Machine-learning estimates, not calculations

Q: What does ML-r2SCAN+rVV10 give for rhombohedral Bi(01-12)/cubic Ir(111)?
A: The work of separation is 2.6 J/m².

Task: estimate the ML-r2SCAN+rVV10 result for hexagonal Hf5Ge3(10-10)/bct Pa(101).
Answer: work of separation 3.7 J/m²

Task: estimate the ML-r2SCAN+rVV10 result for cubic ZrB12(110)/orthorhombic ScGe(001).
Answer: work of separation 2.8 J/m²

Task: estimate the ML-r2SCAN+rVV10 result for hexagonal MoP(10-10)/CsCl-type TiTc(110).
Answer: work of separation 4.6 J/m²

Q: What does ML-r2SCAN+rVV10 give for tetragonal TiAl3(001)/cubic TiRu(110)?
A: The work of separation is 4.1 J/m².

Task: estimate the ML-r2SCAN+rVV10 result for a Nb(110)/WB(112) stack (remark: this method has passed no lab check, and failed one on pairs that react).
Answer: work of separation 4.8 J/m²

Q: What does ML-r2SCAN+rVV10 give for orthorhombic Ca3GeO(121)/cubic Ag2O(110)?
A: The work of separation is 3.1 J/m².

Task: estimate the ML-r2SCAN+rVV10 result for tetragonal NbP(103)/monoclinic Sc2Si2O7(110) (remark: this method failed a lab check: work of separation).
Answer: work of separation 0.7 J/m²

Task: estimate the ML-r2SCAN+rVV10 result for hexagonal Ti2AlC(0001)/cubic AlSb(111)B (remark: this method failed a lab check: work of separation).
Answer: work of separation 3.3 J/m²

Q: What does ML-r2SCAN+rVV10 give for cubic NbN(100)/tetragonal Pt2Si(112)?
A: The work of separation is 2.3 J/m².

Q: What does ML-r2SCAN+rVV10 give for orthorhombic Pt3Ge2(100)/rhombohedral NaLuS2(0001) (remark: this method failed a lab check: work of separation)?
A: The work of separation is 0.7 J/m².

Task: estimate the ML-r2SCAN+rVV10 result for NaCl-type LaBi(100)/body-centered cubic Mo(110).
Answer: work of separation 2.3 J/m²